Surrogate-model predictions

With surrogate r2SCAN+rVV10, we obtain for Pm-3m ZrRu(100) on P63/mcm Y5Ge3(10-10) a work of separation (WoS) of 3.71 J m-2.
Calculations on Pbcn Rh2O3(001) on Fd-3m Ca2Nb2O7(110) with surrogate r2SCAN+rVV10 yield a work of separation (WoS) of 1.03 J m-2.
Calculations on Pt₂Ge₃(201)/Ca₄Bi₂O(001) with surrogate r2SCAN+rVV10 (remark: this method failed a lab check: work of separation) yield a work of separation (WoS) of 1.11 J m-2.
Calculations on AuZn(110)/tantalum digermanide (0001) with surrogate r2SCAN+rVV10 yield a work of separation (WoS) of 2.13 J m-2.
Calculations on platinum diselenide (0001)/Ca₃VN₃(010) with surrogate r2SCAN+rVV10 (remark: this method failed a lab check: work of separation) yield a work of separation (WoS) of 0.84 J m-2.
With surrogate r2SCAN+rVV10, we obtain for Fm-3m VN(100) on Pm-3m TlBr(110) (remark: this method failed a lab check: work of separation) a work of separation (WoS) of 0.57 J m-2.
Calculations on the potassium chloride (001)/iron(110) interface with surrogate r2SCAN+rVV10 (remark: this method failed a lab check: a work of adhesion's change between two substrates) yield an interfacial cleavage energy of 0.44 J m-2.
Calculations on I-42d AgGaTe2(110) on Fm-3m PbSe(110) with surrogate r2SCAN+rVV10 yield a work of separation (WoS) of 0.72 J m-2.
Calculations on P-6m2 NbN(10-11) on Cmcm ScSi(010) with surrogate r2SCAN+rVV10 yield a work of separation (WoS) of 2.58 J m-2.
Calculations on tin selenide (100) (Pnma)/ditellurium pentoxide (100) with surrogate r2SCAN+rVV10 yield a work of separation (WoS) of 1.09 J m-2.
With surrogate r2SCAN+rVV10, we obtain for iridium(110)/Nb₃B₂(110) a work of separation (WoS) of 5.59 J m-2.
Calculations on the lead(II) oxide (001)/iridium(111) interface with surrogate r2SCAN+rVV10 (remark: this method failed a lab check: a work of adhesion's change between two substrates) yield an interfacial cleavage energy of 1.17 J m-2.
With surrogate r2SCAN+rVV10, we obtain for V₃Sb(100)/δ-NbN(100) a work of separation (WoS) of 2.98 J m-2.
Calculations on CaMg₂As₂(0001)/rhombohedral gallium oxide (011̄2) with surrogate r2SCAN+rVV10 yield a work of separation (WoS) of 1.57 J m-2.
Calculations on P63/mmc Mo2GaC(10-10) on I4/mcm Ta2Si(211) with surrogate r2SCAN+rVV10 yield a work of separation (WoS) of 2.98 J m-2.
With surrogate r2SCAN+rVV10, we obtain for P-3m1 HfS2(0001) on P63mc ZnS(10-10) [4H polytype] a work of separation (WoS) of 0.3 J m-2.